Machine-learning estimates, not calculations

According to surrogate HSE06, substitutional Hf on the Ga site paired with substitutional Nb on the Ga site in wurtzite GaN (P63mc) has a binding energy of the complex (positive means attraction) for EF at the CBM of 0.34 eV.